| formula | symmetry | functional | remark | predicted band gap E<sub>g</sub> [eV] |
|---|---|---|---|---|
| Li<sub>5</sub>H<sub>29</sub>I<sub>2</sub>O<sub>24</sub> | P-1 | ML-HSE | - | 4.38 |
| NaBiMgWO<sub>6</sub> | P2<sub>1</sub> | ML-HSE | - | 4.16 |
| Ca2FeGa2HSi4BO16 | P-1 | ML-HSE | - | 4.00 |
| AgSi<sub>2</sub>BO<sub>6</sub> | C2/c | ML-HSE06 with spin-orbit coupling | - | 4.68 |
| CuMg | P6<sub>3</sub>mc | ML-HSE | - | 0.00 |
| CaYO<sub>3</sub> | R-3 | ML-GW (G0W0@r2SCAN) | - | 5.90 |
| Rb<sub>3</sub>AgTe<sub>2</sub> | P2<sub>1</sub>/c | ML-HSE | - | 2.59 |
| KBa<sub>3</sub>Ag<sub>2</sub>Bi<sub>2</sub> | Pm | ML-HSE | - | 0.00 |
| Nd4Ti3SnO14 | R-3m | ML-HSE | 4f levels left out | 4.74 |
| CaRu<sub>2</sub>Ge<sub>2</sub> | Fddd | ML-HSE | - | 0.00 |
| InTa<sub>2</sub>S<sub>4</sub> | Pmm2 | ML-HSE | - | 0.00 |
| C<sub>26</sub>H<sub>36</sub>MnHf<sub>2</sub>O<sub>14</sub> | P-1 | ML-HSE | - | 3.99 |
| Pb5Ge3O | P4/ncc | ML-HSE | - | 0.00 |
| ScTi<sub>3</sub>S<sub>6</sub> | P6<sub>3</sub>/mcm | ML-HSE | - | 0.00 |
| CuGe26Te27 | Fm-3m | ML-HSEsol | - | 0.00 |
| Li<sub>2</sub>BaCd<sub>2</sub>Ge<sub>2</sub> | R-3m | ML-HSE | - | 0.00 |